Machine-learning estimates

| crystal | symmetry | method | remark | result |
|---|---|---|---|---|
| CaCe$_2$N$_3$ | #194 | ML-DFT (r2SCAN) | - | ΔH$_f$ -1.5 eV per atom |
| bilayer Ti2PSe2 | - | ML-r2SCAN+rVV10 | this method failed a lab check | ideal work of separation 0.37 J/m2 |
| monolayer SnS on RhTe2 | - | ML-r2SCAN+rVV10 with HSE06 band edges | this method failed a lab check | n-SBH 1.5 eV |
| amorphous Ge13As17Sb70 | - | ML-DFT (r2SCAN) | a learned potential made the glass | ε$_s$ 34 |